Properties predicted by machine learning for possibly hypothetical materials

At the ML-HSE06 level, C16H14FeP2O5 (P-1, No. 2) shows an estimated band gap of 4.09 eV. According to ML-DD-r²SCANH, Y4C3 (I-43d, No. 220) has an estimated band gap of 1.01 eV. According to ML-HSE06, Li2LaTiN3 (P2/m, No. 10) has an estimated band gap of 2.35 eV. At the ML-GW (G₀W₀@r²SCAN) level, zinc orthotitanate (Cmc21, No. 36) shows an estimated band gap of 4.04 eV. At the ML-HSE06 level, Be3WN4 (I41md, No. 109) shows an estimated band gap of 3.15 eV. According to ML-HSE06, YSiSbO5 (Pbca, No. 61) has an estimated band gap of 4.83 eV. At the ML-HSE06 level, C7H6Br2OS (P212121, No. 19) shows an estimated band gap of 4.26 eV. At the ML-HSE06 level, Li4NiP2S8 (P-1, No. 2) shows an estimated band gap of 2.86 eV. At the ML-HSE06 level, barium iron tantalate (I4/m, No. 87) shows an estimated band gap of 3.60 eV. According to ML-HSE06, U2Cu4Ge24PN35 (P21, No. 4) has an estimated band gap of 1.99 eV. At the ML-HSE06 level, K6NaCu7Te7 (P63/m, No. 176) shows an estimated band gap of 1.73 eV. According to ML-HSE06, BaNiSiO4 (Pnma) has an estimated band gap of 5.03 eV.